Predictions of a model fitted to DFT for possibly hypothetical materials

crystal, space group, theory, color coordinate L*
Sc3Ga4Ge2, "P4/mmm, No. 123", ML-r2SCAN, 81.9